Machine-learning estimates

monolayer MoSi2N4 on Ag(111) | ML-r2SCAN+rVV10 | work of adhesion W_adh for rigid separation 0.45 J/m2
ordered La9Al0.5In1.5Ag (space group P-6, hexagonal) | ML-r²SCAN | ħω_p 1.81 eV
LaSb2Se6Y(120) surface (space group Pmn21, orthorhombic) | an ML model of the study of adsorption in HSE06+D4 (starting from r2SCAN's structures) | energy of adsorption of CO from the D4-corrected HSE06 hybrid functional -0.57 eV
Si0.8125Ge0.1875/Si0.25Ge0.75 heterostructure, pseudomorphic on Si0.59375Ge0.40625(001) | ML-HSE06+SOC (remark: this method failed a lab check) | barrier height for holes going from Si0.8125Ge0.1875 to Si0.25Ge0.75 -0.49 eV
amorphous SiO2/HfO2 with an oxide layer of 75% Gd and 25% La | ML-r²SCAN (remark: a learned potential made the glass; this method failed a lab check; the HfO2 is largely crystalline) | threshold voltage shift -0.506 V
CsS2Y (space group R-3m, rhombohedral) | ML-r2SCAN+rVV10 | predicted band-gap energy 2.47 eV
Ag4La3TcWZn4 (space group Immm, orthorhombic) | ML-r²SCAN | predicted band-gap energy 0.00 eV
Al3Au2NiPt6Sc32 (space group P4/mmm, tetragonal) | ML-r²SCAN | formation energy from the elements -0.58 eV per atom
C (space group P63/mmc, hexagonal), isolated Mn solute atom | ML-r²SCAN | solution energy referenced to the solute's elemental chemical potential 5.05 eV
ClO3SrV (space group Pnma, orthorhombic), temperature: 300 | ML-r2SCAN+rVV10 | average lattice thermal conductivity κL at 300 K without isotope scattering (Boltzmann transport equation, r2SCAN) 2.58 W/(m·K)
ZrNb5C6 (space group C2/m) | ML-GGA-PBEsol | resistivity ρ at 300 K 23.0 μΩ·cm
As2Ca4O9 (space group P21, monoclinic) | ML-r²SCAN (remark: without LO-TO splitting) | highest Γ-point phonon frequency 888 1/cm
AuH3Rb (space group I4/mmm, tetragonal), at 300 K | ML-r²SCAN | κL (isotopically pure) 1.73 W/(m·K)
HfO2 (space group P21/c, monoclinic), substitutional La on the Hf site (LaHf) | ML-HSE06 (remark: further charges may be stable) | acceptor level (0/-) above Ev 0.63 eV
Cl8CsPbSc2 (space group Fmm2, orthorhombic) | ML-r2SCAN+U+rVV10 | formation energy from the elements -2.12 eV per atom
MgNiO10Si4 (space group C2/c, monoclinic) | ML-r2SCAN+U | effective mass (holes) 11.1 m0